Machine-learning estimates, not calculations

m-HfO2, Ti-on-Hf substitution adjacent to an extra Ni atom between lattice sites
functional: ML-estimated HSE06
remark: shallow levels aren't counted
transition level above valence band (-1/-2): 5.18 eV

4H-SiC (P63mc), first-neighbour pair formed by the Mg_Si substitutional defect and one Se atom in place of a host C atom
functional: ML-predicted HSE06
remark: shallow levels aren't counted
E(+2/+1) − E_VBM: 0.04 eV